Estimates, from a fitted model

For each compound: ML-estimated formation enthalpy [eV/atom]; ML-estimated volume per atom [Å³]
Se7N3: 0.44, 23
Rb2LiYF6: -3.6, 15.8
AuFe2: 0.08, 13.9
LuBr3: -2.1, 33
V2Co: -0.15, 12.6
Ca2Y7H3S14: -2.0, 20
Mg0.94Co0.06O: -3.0, 9.4
CuSnO3: -1.4, 11.8